# Estimates from a network trained on simulations

[ML-r²SCAN] HfSn on CdS(0001): specific interfacial energy = -0.6 J/m2
[ML-r²SCAN] NiGa on CdZnTe2(001): specific interfacial energy = 0.9 J/m2
[ML-r²SCAN] Hf5Si3/Si(001) Schottky contact, with interfacial Ba: specific interfacial energy = 0.9 J/m2
[ML-r²SCAN] ZrBi on CdTe(001): specific interfacial energy = 0.2 J/m2
[ML-r²SCAN] EuSi2/InAlP2(001) Schottky contact: specific interfacial energy = -0.3 J/m2
[ML-r²SCAN] V3Pd/GaP(001) Schottky contact: specific interfacial energy = 0.2 J/m2
[ML-r²SCAN] Ta2Ni/ZnTe(110) Schottky contact: specific interfacial energy = 1.2 J/m2
[ML-r²SCAN] ScNi2Ga/InAs(110) Schottky contact: specific interfacial energy = 0.0 J/m2
[ML-r²SCAN] RuZn3/AlGaN2(10-10) Schottky contact: specific interfacial energy = 1.8 J/m2
[ML-r²SCAN] PdPb2 on AlP(110): specific interfacial energy = 0.9 J/m2
[ML-r²SCAN] NbB2/GaAs(001) Schottky contact: specific interfacial energy = 1.4 J/m2
[ML-r²SCAN] CuAl on InAs(110): specific interfacial energy = 1.0 J/m2
[ML-r²SCAN] TaSi2/3C-SiC(110) Schottky contact: specific interfacial energy = 2.9 J/m2
[ML-r²SCAN] CaPb3 on Si(001): specific interfacial energy = 0.6 J/m2
[ML-r²SCAN] ScNi2Ga/Ga2AsP(110) Schottky contact: specific interfacial energy = 0.2 J/m2
[ML-r²SCAN] RhO2 on SiGe(110): specific interfacial energy = -5.6 J/m2
[ML-r²SCAN] ZrNi/Si(110) Schottky contact, with interfacial Cl: specific interfacial energy = -0.4 J/m2
[ML-r²SCAN] NbCrN/GaSb(110) Schottky contact: specific interfacial energy = 0.5 J/m2
[ML-r²SCAN] Pd2B on β-Ga2O3(-201): specific interfacial energy = 0.9 J/m2
[ML-r²SCAN] ScGa on Ge(001): specific interfacial energy = -0.3 J/m2
[ML-r²SCAN] Ru2Si/AlAs(001) Schottky contact: specific interfacial energy = 1.1 J/m2
[ML-r²SCAN] ScNiGa2/Ga2AsP(001) Schottky contact: specific interfacial energy = 0.5 J/m2
[ML-r²SCAN] Pd3Sn/ZnO(0001) Schottky contact: specific interfacial energy = 1.2 J/m2
[ML-r²SCAN] IrSn2/ZnTe(110) Schottky contact: specific interfacial energy = 0.9 J/m2